Neural-network predictions (not calculations).

- crystalline Au₃Ni on top of hafnium oxide: ML-DFT (r2SCAN) (remark: a learned potential made the glass) unrelaxed work of adhesion 0.84 J m⁻²
- crystalline YLaN2 on amorphous ZrO2: ML-DFT (r2SCAN) (remark: a learned potential made the glass) unrelaxed work of adhesion 2.50 J m⁻²